Task: estimate the ML-DFT-r2SCAN result for Ag5TeAl2 (Pmmn).
Answer: maximum plasma energy ħω_p 5.51 eV